Machine-learning estimates, not calculations

Within surrogate HSE06, La on Hf's site next to Te on O's site in baddeleyite-type HfO2 (remark: shallow levels aren't counted) is found to have a transition level below conduction band (+7/+5) of 5.3 eV. Within ML-estimated HSE06, C substituting for N and a single As atom replacing N side by side in β-Si3N4 (remark: shallow levels aren't counted) is found to have a E(+3/+2) − E_VBM of 0.13 eV. Within estimated HSE06, the Al-on-Ge substitution and substitutional Mg on the Ge site side by side in alpha-quartz GeO2 (remark: shallow levels aren't counted) is found to have a thermodynamic -2/-3 level above the valence band of 4.3 eV. Interstitial K next to interstitial O in 3C-SiC was studied in surrogate HSE06, where its binding energy (positive if they attract) (Fermi level at mid-gap) equals 0.58 eV. The F_N-Cu_i pair in hexagonal GaN was studied in ML-predicted HSE06, where its binding energy (positive if they attract) (F_N(0) + Cu_i(-1) → F_N–Cu_i(-1)) equals 1.23 eV. A W_Zr substitution beside a strontium atom occupying a zirconium site in monoclinic ZrO2 was studied in ML-estimated HSE06, where its binding energy (positive if they attract) (Sr_Zr(-2) + W_Zr(-1) → Sr_Zr–W_Zr(-3)) equals -0.23 eV. Sr on Ga moving with a neighbouring V_Ga with charge +2 in zinc-blende GaSb was studied in surrogate r2SCAN, where its diffusion barrier equals 2.04 eV. Hf on In's site next to Ta on Zn's site in crystalline InGaZnO4, with Ga and Zn ordered in rows was studied in ML-predicted HSE06, where its binding energy (positive if they attract) (between neutral defects) equals -0.08 eV. Within surrogate HSE06, substitutional Re on the Ca sublattice beside Cd in place of one Ca atom in CaF2 (Fm-3m) is found to have an association energy for Cd_Ca(0) + Re_Ca(+2) → Cd_Ca–Re_Ca(+2) of 0.26 eV. Within ML-HSE06, the first-neighbour pair formed by La occupying one Zr site and the Cd-on-Zr substitution in HfZrO4 (Pc) (an ordered alloy) is found to have a binding energy when E_F lies at the host's own trapped hole's level of 0.56 eV. The nearest-neighbour configuration of Ag occupying one Zn site and a single Cu atom replacing Zn in wurtzite ZnO was studied in ML-HSE06, where its binding energy with pair and constituents neutral equals 0.26 eV. An extra, interstitial Na atom beside Hf replacing an In atom in bixbyite In2O3 was studied in ML-estimated HSE06, where its binding energy when E_F lies at the host's own trapped hole's level equals -0.32 eV. Ti(B) diffusing via V(B) with charge -1 in BAs (F-43m) (zinc-blende) was studied in ML-estimated r2SCAN, where its activation energy for migration equals 3.63 eV. Within ML-predicted HSE06, rhenium substituting for silicon next to an extra, interstitial iron atom in quartz (SiO2) (P3221) (remark: shallow levels aren't counted) is found to have a transition level for +2/+1 relative to the VBM of 2.52 eV. Within surrogate HSE06, the first-neighbour pair formed by substitutional La on the Sn site and Ca occupying one Sn site in rutile SnO2 (P42/mnm) is found to have a binding energy for all-neutral constituents of 1.4 eV. A vacancy of Al next to interstitial Li in α-Al2O3 was studied in ML-estimated HSE06, where its fixed-charge binding energy (q = -1) equals 2.62 eV.